Q: What does ML-r2SCAN with HSE06 band edges give for C on O's site in Ag2Mo2O7 in P-1 (remark: further charges may be stable)?
A: The transition level ε(+/0) measured from the VBM is 1.42 eV.

Q: What does ML-r2SCAN+rVV10 give for Zr4Bi2AsTe in P2/m?
A: The estimated E$_g$ is 0.00 eV.

Q: What does ML-HSE06 + spin-orbit coupling give for the junction between MgSe$_{0.75}$S$_{0.25}$ and Al$_{0.0625}$In$_{0.9375}$P, (001) orientation, at the in-plane lattice constant of GaAs (remark: this method failed a lab check)?
A: The conduction band offset E$_c$(In$_{0.9375}$Al$_{0.0625}$P) − E$_c$(MgS$_{0.25}$Se$_{0.75}$) is -0.53 eV.

Task: estimate the ML-DFT-r2SCAN result for a crystalline TaSr electrode on amorphous ZrO$_2$ (remark: a learned potential made the glass; this method failed a lab check).
Answer: EWF 3.48 eV

Q: What does ML-DFT-r2SCAN give for Na$_2$Cu$_2$ZrS$_4$ in C2/m?
A: The incompressibility is 51.0 GPa.

Q: What does ML-r2SCAN with HSE06 band edges give for interstitial H in NaTlO2 in R-3m (in the growth that favours it most) (remark: further charges may be stable)?
A: The ΔH$_f$ (E$_F$ = E$_{VBM}$ + E$_g$/2) is -0.09 eV.

Q: What does ML-DFT-r2SCAN give for PtOS in F$\bar{4}$3m (temperature: 300)?
A: The r2SCAN-BTE orientationally averaged lattice thermal conductivity at 300 K in the isotopically pure limit is 63 W/m·K.

Task: estimate the ML-r2SCAN+U+rVV10 result for La$_{10}$AlNi$_5$O$_{22}$ in Ima2.
Answer: incompressibility 148 GPa

Q: What does ML-r2SCAN with hybrid band edges give for the amorphous Hf$_{0.7}$Y$_{0.3}$O$_{1.85}$/SiGe$_3$ interface (remark: a learned potential made the glass; this method failed a lab check)?
A: The conduction band offset E$_c$(Hf$_{0.7}$Y$_{0.3}$O$_{1.85}$) − E$_c$(SiGe$_3$) is 2.40 eV.

Task: estimate the ML-r2SCAN+rVV10 with HSE06 band edges result for Na at an interstitial site (Na$_{\mathrm{i}}$) in K$_3$Ca$_3$HO$_4$ in Cm (at the allowed chemical potentials that minimize its formation energy) (remark: further charges may be stable).
Answer: ΔH$_f$ (E$_F$ = E$_{VBM}$ + E$_g$/2) 0.97 eV

Q: What does ML-DFT-HSE06 give for As on the N site (As$_{\mathrm{N}}$) in Sc$_4$Si$_3$Ge$_9$N$_{20}$ in Pnma (remark: further charges may be stable)?
A: The transition level ε(+/0) measured from the VBM is 1.00 eV.

Q: What does ML-DFT-r2SCAN give for Ca$_2$Mg$_{10}$Ni$_3$Pt$_5$ in Fm$\bar{3}$m?
A: The incompressibility is 85 GPa.

Q: What does ML-DFT-PBEsol give for Sc$_2$Nb$_2$VIr(110) surface in P4/mmm?
A: The work function φ is 4.03 eV.

Q: What does ML-DFT-r2SCAN give for ZnYAgS$_3$ in Cmcm?
A: The ion-clamped dielectric constant is 6.02.

Q: What does ML-DFT-r2SCAN give for Ag$_4$Au$_3$In in Immm?
A: The estimated E$_g$ is 0.00 eV.

Q: What does ML-r2SCAN+rVV10 with HSE06 band edges give for the 1L-GeS/TaN (110) interface (remark: this method failed a lab check)?
A: The n-type barrier height is 1.22 eV.

Q: What does ML-DFT-HSE06 give for CuNbO$_3$ in R$\bar{3}$ (remark: without LO-TO splitting)?
A: The ω$_{max}$(Γ) is 780 cm⁻¹.

Task: estimate the ML-r2SCAN+U result for Ag$_2$TiS$_3$ in C2/m.
Answer: estimated E$_g$ 0.71 eV

Q: What does ML-r2SCAN+rVV10 give for NiI$_2$ in P$\bar{3}$m1 (absolute temperature 300 K)?
A: The κ$_L$ (isotopically pure) is 4.2 W/m·K.

Q: What does ML-r2SCAN+rVV10 give for Mg4O3S in R3m?
A: The shear modulus G is 38.6 GPa.

Task: estimate the ML-r2SCAN+rVV10 with HSE06 band edges result for R-3 SbI3(0001) on Pnma Sr2Sn(101).
Answer: valence band offset E$_v$(SbI$_3$) − E$_v$(Sr$_2$Sn) -1.62 eV

Q: What does ML-DFT-r2SCAN give for CaNiSc4 in Cmcm?
A: The ρ(300 K) is 117 uOhm cm.

Task: estimate the ML-r2SCAN+U result for ScGa$_3$Ni$_3$Bi$_2$O$_{12}$ in P$\bar{1}$ (absolute temperature 300 K).
Answer: κ$_L$ (isotopically pure) 5.0 W/m·K

Task: estimate the ML-DFT-r2SCAN result for AgTiO2(MnO4) in P21/c (remark: without LO-TO splitting).
Answer: ω$_{max}$(Γ) 934 cm⁻¹

Q: What does ML-PBEsol+U give for GdNbO$_4$ in I4$_1$md?
A: The ion-clamped dielectric constant is 5.38.

Task: estimate the ML-r2SCAN+rVV10 result for NH4CaCl3 in P21.
Answer: average electron effective mass 0.46 m_e

Task: estimate the ML-r2SCAN+rVV10 result for amorphous niobium bismuth phosphorus oxide (Bi/(Nb+Bi+P) = 0.42, P/(Nb+Bi+P) = 0.09) (remark: a learned potential made the glass).
Answer: mass density 6.05 g/cc

Task: estimate the ML-r2SCAN+rVV10 with HSE06 band edges result for the PbSb$_2$O$_6$ (11$\bar{2}$0)/Zn$_2$V$_2$O$_7$ (021) heterojunction.
Answer: valence band offset E$_v$(PbSb$_2$O$_6$) − E$_v$(Zn$_2$V$_2$O$_7$) 0.71 eV

Task: estimate the ML-r2SCAN+rVV10 result for Sr$_3$B$_2$O$_6$ in P2$_1$.
Answer: shear modulus G 33.2 GPa

Task: estimate the ML model of a learned potential result for amorphous lanthanum silicon titanium scandium oxide (Si/(La+Si+Ti+Sc) = 0.17, Ti/(La+Si+Ti+Sc) = 0.14, Sc/(La+Si+Ti+Sc) = 0.06).
Answer: mass density 5.31 g/cc

Task: estimate the ML-r2SCAN+rVV10 result for C$_{16}$H$_{12}$Sr$_3$N$_2$O$_{16}$ in P$\bar{1}$.
Answer: average electron effective mass 9.5 m_e

Task: estimate the ML-DFT-HSE06 result for the (102) surface of Cd3MgS4 in I-42m (from the bulk band edges).
Answer: ionisation energy 6.87 eV